Approximate values from a learned model for real and hypothetical materials (not first-principles results):

an ML model of the study of a defect (r²SCAN, against HSE06's band edges) gives a phosphorus-on-sulfur substitution (PS) in gallium(II) sulfide (GaS) (No. 58) (remark: further charges may be stable) a defect formation energy at mid-gap under the most favorable growth conditions of 0.81 eV.
an ML model of the study of a defect (r²SCAN+rVV10, against HSE06's band edges) predicts that an indium-on-fluorine substitution (InF) in AgSrSeF (No. 129) (remark: further charges may be stable) has a defect formation energy at mid-gap under the most favorable growth conditions of 4.10 eV.
ML-r²SCAN with HSE06 band edges predicts that a silicon vacancy (VSi) in C24H24N4O4Si (No. 2) (in the growth limit that most favours this defect) (remark: further charges may be stable) has a defect formation energy E^f for a mid-gap Fermi level of 4.28 eV.
ML-r²SCAN with HSE06 band edges gives Ti vacancy in Bi2Ti4O11 (C2/c) (in the growth that favours it most) (remark: further charges may be stable) a defect formation energy E^f for a mid-gap Fermi level of 2.95 eV.
ML-r²SCAN with HSE06 band edges predicts that an yttrium-on-sulfur substitution (YS) in scandium sesquisulfide (Sc2S3) (No. 12) (in the growth limit that most favours this defect) (remark: further charges may be stable) has a defect formation energy E^f for a mid-gap Fermi level of 1.31 eV.
ML-r²SCAN with HSE06 band edges predicts that F on O's site in CsLaSiO4 (P6322) (in the growth that favours it most) (remark: further charges may be stable) has a defect formation energy E^f for a mid-gap Fermi level of -0.01 eV.
ML-r²SCAN with HSE06 band edges predicts that Ti on Nb's site in TbNbO4 (C2/c) (in the growth that favours it most) (remark: further charges may be stable) has a defect formation energy E^f for a mid-gap Fermi level of -0.50 eV.
an ML model of the study of a defect (r²SCAN, against HSE06's band edges) predicts that interstitial H in Ba2ZnO3 (C2/c) (remark: further charges may be stable) has a defect formation energy at mid-gap under the most favorable growth conditions of 0.88 eV.
ML-r²SCAN+rVV10 with HSE06 band edges predicts that a native selenium interstitial (Se_{i}) in MnYRbSe3 (No. 63) (in the growth limit that most favours this defect) (remark: further charges may be stable) has a defect formation energy E^f for a mid-gap Fermi level of 1.14 eV.
ML-r²SCAN with HSE06 band edges predicts that a niobium-on-hafnium substitution (NbHf) in Hf5O9S (No. 29) (in the growth limit that most favours this defect) (remark: further charges may be stable) has a defect formation energy E^f for a mid-gap Fermi level of 1.53 eV.
ML-r²SCAN with HSE06 band edges predicts that an arsenic-on-gallium antisite (AsGa) in ScGa7As8 (No. 216) (in the growth limit that most favours this defect) (remark: further charges may be stable) has a defect formation energy E^f for a mid-gap Fermi level of 1.38 eV.
ML-r²SCAN+rVV10 with HSE06 band edges predicts that a bromine-on-selenium substitution (Br_{Se}) in V2Pd3Se8 (No. 55) (in the growth limit that most favours this defect) (remark: further charges may be stable) has a defect formation energy E^f for a mid-gap Fermi level of 0.50 eV.
ML-r²SCAN with HSE06 band edges gives interstitial C in C20H20O6 (P-1) (in the growth that favours it most) (remark: further charges may be stable) a defect formation energy E^f for a mid-gap Fermi level of 2.71 eV.
ML-r²SCAN with HSE06 band edges gives a bromine-on-sulfur substitution (BrS) in Zn2SeS (No. 160) (in the growth limit that most favours this defect) (remark: further charges may be stable) a defect formation energy E^f for a mid-gap Fermi level of 0.21 eV.
ML-r²SCAN with HSE06 band edges predicts that an erbium vacancy (VEr) in ZrEr2S5 (No. 62) (in the growth limit that most favours this defect) (remark: further charges may be stable) has a defect formation energy E^f for a mid-gap Fermi level of 1.73 eV.
an ML model of the study of a defect (r²SCAN, against HSE06's band edges) gives an interstitial silicon atom (Si_{i}) in ZrHfSrBaO6 (No. 4) (remark: further charges may be stable) a defect formation energy at mid-gap under the most favorable growth conditions of 0.49 eV.
an ML model of the study of a defect (r²SCAN, against HSE06's band edges, with one trapped carrier's self-interaction removed) predicts that an yttrium-on-barium substitution (YBa) in SnBa3O5 (No. 130) (remark: further charges may be stable) has a defect formation energy at mid-gap under the most favorable growth conditions of 0.20 eV.
ML-r²SCAN with HSE06 band edges gives a gallium vacancy (VGa) in N3GaO6 (No. 148) (in the growth limit that most favours this defect) (remark: further charges may be stable) a defect formation energy E^f for a mid-gap Fermi level of 3.53 eV.
an ML model of the study of a defect (r²SCAN, against HSE06's band edges) gives Br on Se's site in La2Zn2O2Te2Se (I-4m2) (remark: further charges may be stable) a defect formation energy at mid-gap under the most favorable growth conditions of 0.10 eV.
ML-r²SCAN with HSE06 band edges gives a native magnesium interstitial (Mg_{i}) in MgV4O10·4H2O (No. 2) (in the growth limit that most favours this defect) (remark: further charges may be stable) a defect formation energy E^f for a mid-gap Fermi level of 1.99 eV.
ML-r²SCAN with HSE06 band edges gives interstitial S in Ca2Tl3AuS4 (P-1) (in the growth that favours it most) (remark: further charges may be stable) a defect formation energy E^f for a mid-gap Fermi level of 0.83 eV.
ML-r²SCAN with HSE06 band edges gives an oxygen-on-nitrogen substitution (ON) in MgB3C2N (No. 15) (in the growth limit that most favours this defect) (remark: further charges may be stable) a defect formation energy E^f for a mid-gap Fermi level of 0.59 eV.
ML-r²SCAN with HSE06 band edges predicts that an interstitial hydrogen atom (H_{i}) in Bi4AgF13 (No. 82) (in the growth limit that most favours this defect) (remark: further charges may be stable) has a defect formation energy E^f for a mid-gap Fermi level of 1.25 eV.